rhombohedral sodium mercury fluoride NaHgF3 (R-3c, #167); ML-r2SCAN; hole mass: 2.54 m_e
trigonal BaAs2O6 (P-31m, #162); ML-r2SCAN; hole mass: 4.2 m_e
Ag6SiO4(SO4) (P-3); ML-HSE06 + spin-orbit coupling; hole mass: 1.67 m_e
monoclinic silver aluminum vanadium oxide AgAl2VO6 (C2/c, #15); ML-r2SCAN; hole mass: 8.2 m_e
Fe3Ga5O12 (Ia-3d); ML-r2SCAN; hole mass: 7.2 m_e
orthorhombic C6H4N2O7U (P212121, #19); ML-r²SCAN+rVV10, averaged at 300 K; mean hole mass: 10.1 mₑ
monoclinic Ac2ZrAs3Pt2Rh (Cc, #9); ML-r2SCAN; hole mass: 0.69 m_e
orthorhombic Mn3Sm3Cs3Ge2Se13 (Cmcm, #63); ML-r2SCAN; hole mass: 6.1 m_e
tetragonal CoCuYBaO5 (P4mm, #99); ML-r²SCAN+U; hole mass: 0.52 m_e
orthorhombic rubidium sodium silver oxide RbNa2AgO2 (Pnnm, #58); ML-r2SCAN; hole mass: 7.4 m_e
triclinic C16H15AuN4O2 (P-1, #2); ML-r²SCAN+rVV10; hole mass: 6.6 m_e
monoclinic Al2ScHoAs2F18 (P2/c, #13); ML-r²SCAN+U; hole mass: 11.3 m_e
orthorhombic lutetium yttrium magnesium sulfide LuYMgS4 (Imma, #74); ML-r2SCAN; hole mass: 1.04 m_e
monoclinic InTeBr7 (Pc, #7); ML-r²SCAN+rVV10; hole mass: 3.8 m_e
monoclinic calcium rhodium tantalum oxide Ca2RhTaO6 (P21/c, #14); ML-r2SCAN; hole mass: 3.4 m_e
triclinic TaScLaNaO6 (P-1, #2); ML-r2SCAN; hole mass: 3.8 m_e
SbAuO4 (C2/m); ML-r2SCAN; hole mass: 2.34 m_e
Rb2VSe3 (C2/m); ML-HSE06 with spin-orbit coupling where it matters, averaged at 300 K, over all directions; mean hole mass in HSE06: 6.2 mₑ
tetragonal iron molybdenum oxide Fe2MoO6 (P42/mnm, #136); ML-r²SCAN+rVV10, without spin-orbit coupling, averaged at 300 K, over all directions; mean hole mass: 1.61 mₑ
tetragonal Zn4Y2GeO8 (P4/nmm, #129); ML-r2SCAN; hole mass: 1.20 m_e
InSnO2F (P4mm); ML-r²SCAN+rVV10; hole mass: 1.35 m_e
Cs2SnCl6 (Fm-3m); ML-r²SCAN+rVV10; hole mass: 2.61 m_e
tetragonal InAg2BS4 (I-4, #82); ML-r²SCAN+rVV10, without spin-orbit coupling, averaged at 300 K, over all directions; mean hole mass: 1.21 mₑ
orthorhombic NaYC2O6 (Pmc21, #26); ML-r2SCAN; hole mass: 4.5 m_e
monoclinic aluminum niobium oxide AlNbO4 (P2/c, #13); ML-r2SCAN; hole mass: 2.39 m_e
FrCo(SO4)2 (P-1); ML-r²SCAN+U; hole mass: 7.8 m_e
tetragonal CaSb2P2PbSe10 (I-42d, #122); ML-r2SCAN; hole mass: 1.71 m_e
triclinic scandium zirconium tantalum nitride Sc2ZrTaN5 (P1, #1); ML-r2SCAN; hole mass: 0.83 m_e
rhombohedral rubidium potassium copper antimonide Rb3K2CuSb2 (R-3m, #166); ML-r²SCAN+rVV10; hole mass: 2.40 m_e
monoclinic C5H10SbN3 (Cm, #8); ML-r²SCAN+rVV10; hole mass: 2.98 m_e
monoclinic cesium lithium thallium chloride CsLiTlCl5 (Pm, #6); ML-r²SCAN+rVV10; hole mass: 3.9 m_e
BaCdH4 (Pnma); ML-r2SCAN; hole mass: 0.99 m_e